crystal & symmetry & method & result \\
\hline
scandium thulium nitride (Sc2TmN3) & P4_332 & ML-r²SCAN, quasi-harmonic to first order & mean linear thermal expansion at 300 K by r2SCAN 8.2 10⁻⁶/K \\
Al3Sc3HfGe2N10 & Pmc2_1 & ML-r2SCAN & mean linear thermal expansion at 300 K 4.5 ppm/K \\
Mg-Cu-Zn compound Mg3Cu2Zn4 & P-3m1 & ML-r²SCAN, quasi-harmonic to first order & mean linear thermal expansion at 300 K by r2SCAN 21.8 10⁻⁶/K \\
InGe3N5 & Pna2_1 & ML-r²SCAN, quasi-harmonic to first order & mean linear thermal expansion at 300 K by r2SCAN 3.3 10⁻⁶/K \\
La6CTe5 & P3m1 & ML-r²SCAN, quasi-harmonic to first order & mean linear thermal expansion at 300 K by r2SCAN 11.1 10⁻⁶/K \\
MnSiSn2Ge2S12 & P-1 & ML-r²SCAN, quasi-harmonic to first order & mean linear thermal expansion at 300 K by r2SCAN 13.2 10⁻⁶/K \\
ScGdNaKS4 & P-1 & ML-r²SCAN, quasi-harmonic to first order & mean linear thermal expansion at 300 K by r2SCAN 16.7 10⁻⁶/K \\
gadolinium aluminum oxide (Gd3AlO6) & R-3 & ML-r2SCAN & mean linear thermal expansion at 300 K 7.0 ppm/K \\
C13H17N3OS & P-1 & ML-r2SCAN & mean linear thermal expansion at 300 K 23.2 ppm/K \\
sodium barium uranium nitride (NaBaUN3) & C2/c & ML-r2SCAN & mean linear thermal expansion at 300 K 11.6 ppm/K \\
calcium zirconium oxide (Ca2ZrO4) & Pbam & ML-r2SCAN & mean linear thermal expansion at 300 K 10.3 ppm/K \\
Mo5Ge3B & P6_3/mcm & ML-r²SCAN, quasi-harmonic to first order & mean linear thermal expansion at 300 K by r2SCAN 8.0 10⁻⁶/K \\
barium tin sulfide (BaSnS2) & Pmc2_1 & ML-r²SCAN+rVV10 & mean linear thermal expansion at 300 K 14.4 ppm/K \\
barium tin molybdenum nitride (Ba2SnMo2N4) & I4/mmm & ML-r²SCAN, quasi-harmonic to first order & mean linear thermal expansion at 300 K by r2SCAN 10.7 10⁻⁶/K \\
ordered Sr0.25Ca0.75O & R-3m & ML-r²SCAN, quasi-harmonic to first order & mean linear thermal expansion at 300 K by r2SCAN 12.2 10⁻⁶/K \\
ordered Al0.75Ga0.25 & Pm-3m & ML-r²SCAN+rVV10, quasi-harmonic to first order & mean linear thermal expansion at 300 K by r2SCAN 21.1 10⁻⁶/K \\
zirconium sulfide (ZrS) & I4/m & ML-r²SCAN+rVV10, quasi-harmonic to first order & mean linear thermal expansion at 300 K by r2SCAN 8.3 10⁻⁶/K \\
CaDyScO4 & P2/m & ML-r²SCAN, quasi-harmonic to first order & mean linear thermal expansion at 300 K by r2SCAN 9.1 10⁻⁶/K \\
Ca-Mg-Ni compound Ca2MgNi2 & Immm & ML-r²SCAN, quasi-harmonic to first order & mean linear thermal expansion at 300 K by r2SCAN 15.7 10⁻⁶/K \\
magnesium gallium sulfide (MgGa2S4) & C2/c & ML-r²SCAN, quasi-harmonic to first order & mean linear thermal expansion at 300 K by r2SCAN 9.3 10⁻⁶/K \\
VP4 & Im-3m & ML-r2SCAN & mean linear thermal expansion at 300 K 8.9 ppm/K \\
zirconium thallium carbide (ZrTl8C7) & Pc & ML-r2SCAN & mean linear thermal expansion at 300 K 14.6 ppm/K \\
potassium gallium fluoride (K3GaF6) & P2_1/c & ML-r2SCAN & mean linear thermal expansion at 300 K 25.7 ppm/K \\
NbIBrClO & C2 & ML-r2SCAN & mean linear thermal expansion at 300 K 22.8 ppm/K \\
Zr-Nb-Cu-Pd compound ZrNb3CuPd3 & P-62m & ML-r2SCAN & mean linear thermal expansion at 300 K 9.1 ppm/K \\
zinc palladium oxide (ZnPd2O3) & I-4m2 & ML-r²SCAN, quasi-harmonic to first order & mean linear thermal expansion at 300 K by r2SCAN 3.9 10⁻⁶/K \\
Rh-Cu compound Rh2Cu & Pnma & ML-r2SCAN & mean linear thermal expansion at 300 K 10.3 ppm/K \\
lanthanum nickel antimonide (La4NiSb5) & P6_3/mmc & ML-r²SCAN+rVV10 & mean linear thermal expansion at 300 K 11.0 ppm/K \\
indium tin sulfide (In2SnS4) & C2/m & ML-r²SCAN+rVV10, quasi-harmonic to first order & mean linear thermal expansion at 300 K by r2SCAN 14.4 10⁻⁶/K \\
Cu7Zr2YNaO12 & R-3m & ML-r²SCAN, quasi-harmonic to first order & mean linear thermal expansion at 300 K by r2SCAN 5.8 10⁻⁶/K \\
titanium indium phosphide (Ti3InP) & Pm-3m & ML-r2SCAN & mean linear thermal expansion at 300 K 8.0 ppm/K \\
beryllium tin oxide (Be2SnO4) & I-42d & ML-r²SCAN, quasi-harmonic to first order & mean linear thermal expansion at 300 K by r2SCAN 3.9 10⁻⁶/K \\